crystal & symmetry & theory & reflectivity for light of wavelength 450 nm [%] \\
\hline
Y3TlSe2 & Immm & ML-r2SCAN+rVV10 & 37.0 \\
tetragonal Y$_{2}$CuBi$_{2}$ & I4/mmm, no. 139 & ML-r2SCAN meta-GGA & 45.3 \\
Y2Pd3ZnSn4 & P-4m2 & ML-r2SCAN meta-GGA & 49.0 \\
HfNiGe4 & Cmcm & ML-r2SCAN meta-GGA & 58.8 \\
tetragonal Ca$_{5}$Pd$_{2}$Bi & I4/mcm, no. 140 & ML-r2SCAN meta-GGA & 39.9 \\
Ni2SiAl & Pmmn & ML-r2SCAN meta-GGA & 46.1 \\
orthorhombic Y$_{2}$Ru$_{3}$Si$_{5}$ & Imm2, no. 44 & ML-r2SCAN meta-GGA & 43.7 \\
FeSInAl & Pmmm & ML-r2SCAN meta-GGA & 45.7 \\
monoclinic Te$_{3}$S & C2/m, no. 12 & ML-r2SCAN+rVV10 & 90.9 \\
rhombohedral Sr$_{4}$Mg$_{4}$BeZn$_{3}$Pd$_{4}$ & R3m, no. 160 & ML-r2SCAN meta-GGA & 53.4 \\
orthorhombic Al$_{12}$ZnSn$_{4}$Pt$_{2}$Rh$_{2}$ & Pmma, no. 51 & ML-r2SCAN meta-GGA & 58.5 \\
Hf2VAl & P4/mmm & ML-r2SCAN meta-GGA & 52.5 \\
orthorhombic PrYPt & Pnma, no. 62 & ML-r2SCAN meta-GGA & 41.0 \\
tetragonal Sc$_{5}$Ni$_{3}$Sb$_{4}$Os & P$\bar{4}$, no. 81 & ML-r2SCAN meta-GGA & 45.7 \\
tetragonal Ta$_{3}$Si$_{2}$ & P4/mbm, no. 127 & ML-r2SCAN meta-GGA & 48.0 \\
cubic SrPt$_{4}$Nb$_{12}$ & Im$\bar{3}$, no. 204 & ML-r2SCAN meta-GGA & 60.1 \\
SrLaPd2As2 & P-4m2 & ML-r2SCAN meta-GGA & 36.6 \\
tetragonal Mg$_{2}$TiGa$_{2}$ & P4/mbm, no. 127 & ML-r2SCAN meta-GGA & 53.2 \\
tetragonal Mg$_{3}$TiNbAl$_{3}$Fe$_{4}$ & P4mm, no. 99 & ML-r2SCAN meta-GGA & 53.4 \\
orthorhombic RbZr$_{6}$Pt$_{2}$N$_{3}$ & Fmmm, no. 69 & ML-r2SCAN meta-GGA & 42.5 \\
tetragonal Pd$_{5}$PtY$_{4}$ & P4/mmm, no. 123 & ML-r2SCAN meta-GGA & 40.1 \\
MgPt2Si2 & P4/nmm & ML-r2SCAN meta-GGA & 51.2 \\
orthorhombic MoCo$_{3}$Se$_{2}$ & Pmc2$_{1}$, no. 26 & ML-r2SCAN meta-GGA & 52.8 \\
orthorhombic Ba$_{2}$RuPdP$_{4}$ & Amm2, no. 38 & ML-r2SCAN meta-GGA & 35.5 \\
tetragonal Sc$_{8}$Rh$_{7}$Te$_{2}$ & I4/mmm, no. 139 & ML-r2SCAN meta-GGA & 36.4 \\
orthorhombic Sr$_{2}$MgGa$_{2}$ & Immm, no. 71 & ML-r2SCAN meta-GGA & 48.6 \\
NiPtIn3 & C2/c & ML-r2SCAN meta-GGA & 55.7 \\
trigonal SrAg$_{2}$As$_{2}$ & P$\bar{3}$1m, no. 162 & ML-r2SCAN meta-GGA & 33.5 \\
orthorhombic AlPd$_{2}$Pt & Cmcm, no. 63 & ML-r2SCAN meta-GGA & 57.2 \\
tetragonal Ba$_{2}$CuZr$_{3}$Si$_{4}$ & P$\bar{4}$m2, no. 115 & ML-r2SCAN meta-GGA & 44.3 \\
KNbOs4 & Pmmm & ML-r2SCAN meta-GGA & 54.0 \\
orthorhombic BaCaMgIn & Fdd2, no. 43 & ML-r2SCAN meta-GGA & 52.8 \\